All results below come from a machine-learned surrogate that estimates what the named method would give; none is a calculation or measurement. Some random noise has been added.

Using ML-r2SCAN, we find that the segregation energy (final minus initial energy as the dopant leaves the semiconductor interior for the best interface site) for Ti2AlN (MAX phase) on Si(110) with one In atom in place of a host Si atom at the interface (remark: an idealized interface) is -1.3 eV.
For a system consisting of In at a site normally held by Si at the buried interface of Zr5Ge3 (Mn5Si3 type)-covered SiGe(110) (remark: an idealized interface), the ML-r2SCAN segregation energy (energy change on moving the dopant from inside the semiconductor to its most stable interface site) is -0.8 eV.
With the ML-r2SCAN functional, the dopant segregation energy (positive if the dopant prefers the semiconductor interior to every interface site) for S substituting for Si at the boundary between Si(001) and a film of La5Si3 (relaxed from COD 1531377) (remark: an idealized interface) works out to -4.84 eV.
Density functional theory with ML-r2SCAN puts the segregation energy (negative when the best interface site is more stable than a site inside the semiconductor) for Cl at an interstitial site at the junction of CaGe2 and Si(111) (remark: an idealized interface) at about -3.3 eV.
For a system consisting of the Mg-on-Si substitution at the interface between OsO2 and SiGe(001) (remark: an idealized interface), the ML-r2SCAN bulk-to-interface transfer energy (dopant energy at the best interface site minus that in the semiconductor) is -4.0 eV.
For F at an interstitial site at the plane of contact between amorphous Zr0.7La0.3O1.85 and Si(001) (remark: an idealized interface; a learned potential made the glass), the best-site segregation energy (interface minus semiconductor interior) at the ML-r2SCAN level of theory is about -1.7 eV.
Turning to the N interstitial where Cu meets Si(111) (remark: an idealized interface), the ML-r2SCAN segregation energy per atom (most stable interface position minus a position inside the semiconductor) amounts to -1.50 eV.
